germanium carbide (GeC) (No. 186); ML-r2SCAN; maximum ωLO(Γ) 866 cm-1
HfPd3 (Pm-3m); ML-r2SCAN; DOS at the Fermi level 0.134 per eV per atom
CoNb3C4O12 (No. 5), evaluated at temperature T = 300 K; ML-r2SCAN; percentage of κ_lat carried by phonon coherences 11.4
Tb3CuGaS7 (P63); ML-r2SCAN; Fröhlich coupling constant α for holes 1.91
Au2Mn (No. 65); ML-r2SCAN; imaginary part of the interband dielectric function at 0.5 eV 40.9
Au5Cu4V (No. 123); ML-r2SCAN; Im(ε) at 633 nm 15.8
Fe17Ho2C2 (No. 12); ML-r2SCAN; DOS at the Fermi level 0.481 per eV per atom
P63/mmc Ti3Al(0001) on Cmcm LaRh(010); ML-r²SCAN+rVV10; contact potential difference (CPD) 1.59 eV